Machine-learning estimates, not calculations

zinc-blende SiGe (space group F4̄3m), defect pair of Si-site Ga and Ge-site Mg, alloy with ordered site occupancy / ML-HSE06 / Eb (Ga(Si)⁻¹ + Mg(Ge)⁻² → (Ga(Si)-Mg(Ge))⁻³, positive = bound): -0.98 eV
bixbyite In₂O₃ (space group Ia3̄), defect pair of O-site F and O-site P / ML-estimated HSE06 / Eb (F(O)⁺¹ + P(O)⁺¹ → (F(O)-P(O))⁺², positive = bound): -0.04 eV
alpha-quartz SiO₂ (space group P3₂21), defect pair of Si-site Hf and Si on the O site / ML-predicted HSE06 (remark: shallow levels aren't counted) / transition level ε(+3/+2) measured down from the CBM: 6.63 eV
Si₂N₂O (space group Cmc2₁), defect pair of a missing N atom and interstitial H / ML-HSE06 (remark: shallow levels aren't counted) / transition level ε(0/-2) measured from the VBM: 5.37 eV
GaN, defect pair of Ga-site Sn and interstitial vanadium / ML-estimated HSE06 / Eb (Fermi energy at the valence band edge, positive = bound): -1.45 eV
GaSb, defect pair of Ga-site Ba and Ga-site Nb / ML-estimated HSE06 / Eb (Ba(Ga)⁻¹ + Nb(Ga)⁰ → (Ba(Ga)-Nb(Ga))⁻¹, positive = bound): 0.04 eV
ZnO, migration of the Si interstitial, charge state 0 / ML-predicted r²SCAN / migration barrier: 0.96 eV
GaAs, defect pair of Ga-site In and interstitial F / ML-estimated HSE06 / Eb (In(Ga)⁰ + Fᵢ⁺¹ → (In(Ga)-Fᵢ)⁺¹, positive = bound): -0.07 eV
ZnS (space group F-43m), Hf migration by the vacancy mechanism, zinc-blende, on Zn's site, paired with a vacancy of Zn, charge 0 / ML-estimated r²SCAN / migration barrier: 1.57 eV
C (space group Fd3̄m), defect pair of a vanadium substitutional and interstitial Cl / estimated HSE06 (remark: shallow levels aren't counted) / transition level ε(-1/-2) measured from the VBM: 5.23 eV
tetragonal TiSrO₃ (space group I4/mcm), defect pair of Ti-site Ga and Ti-site Zr / ML-HSE06 / Eb (Ga(Ti)⁺¹ + Zr(Ti)⁰ → (Ga(Ti)-Zr(Ti))⁺¹, positive = bound): 0.04 eV
bixbyite Y₂O₃, vacancy-mediated Cl diffusion on the O sublattice, charge state +3 / ML-r²SCAN / migration barrier: 1.8 eV
orthorhombic YF₃, vacancy-mediated Br diffusion on the F sublattice, charge state -1 / ML-predicted r²SCAN / migration barrier: 2.29 eV
monoclinic HfO₂ (space group P2₁/c), defect pair of interstitial N and interstitial N / ML-estimated HSE06 (remark: shallow levels aren't counted) / transition level ε(0/-2) measured from the VBM: 3.18 eV
Ge, migration of the Br interstitial, charge state -1 / estimated r²SCAN / migration barrier: 1.12 eV
CoSi2 (space group Fm-3m), C migration by the vacancy mechanism, fluorite-type, on Co's site, paired with a vacancy of Co / ML-predicted r²SCAN / migration barrier: 3.13 eV
cubic CeO₂, defect pair of interstitial H and interstitial Ni / estimated HSE06 (remark: shallow levels aren't counted) / transition level ε(+3/+2) measured from the VBM: 2.02 eV
β-Ga₂O₃, migration of the W interstitial, charge state +2 / ML-r²SCAN / migration barrier: 1.27 eV
InGaZnO4 (space group P2/m), Ti on In's site next to interstitial O, an ordered alloy / ML-HSE06 / Eb (Ti(In)⁺¹ + Oᵢ⁻² → (Ti(In)-Oᵢ)⁻¹, positive = bound): 1.22 eV
AlN, defect pair of Al-site Ta and Al-site Zr / surrogate HSE06 / Eb (Ta(Al)⁺² + Zr(Al)⁺¹ → (Ta(Al)-Zr(Al))⁺³, positive = bound): -1 eV
MgO, vacancy-mediated Sb diffusion on the Mg sublattice, charge state -1 / ML-r²SCAN / migration barrier: 2.75 eV
Si, defect pair of interstitial Be and interstitial Cu / ML-estimated HSE06 / Eb (neutral defects, positive = bound): 0.65 eV
4H-SiC (space group P6₃mc), defect pair of C-site Pd and interstitial vanadium / ML-predicted HSE06 / Eb (neutral defects, positive = bound): 2.55 eV
InP, migration of the H interstitial, charge state -1 / ML-estimated HSE06 / migration barrier: 1.15 eV